Machine-learning estimates, not calculations

At the ML-estimated r2SCAN+rVV10 level, the PbTe(111) [Fm-3m]/BaMg2As2(0001) [P-3m1] interface shows an ideal work of separation of 0.73 J/m².